GaAsP (P content 6.25%)/GaAs, coherently strained to (001)-oriented In0.25Al0.75As / ML-HSE06+SOC (remark: this method failed a lab check) / electron barrier from GaAs0.9375P0.0625 into GaAs -0.03 eV
BaTa7O9 (space group P4/mmm) / ML-DFT (r2SCAN) / room-temperature resistivity 31.5 uOhm cm